Estimates from a network trained on simulations for possibly hypothetical materials (not first-principles results):

Compound; Space group; Theory; Electronic part of the relative permittivity (εel)
LaLiCdP2; P3m1; ML-r2SCAN; 10.3
HgInGaO4; Cmcm; ML-HSE06; 4.28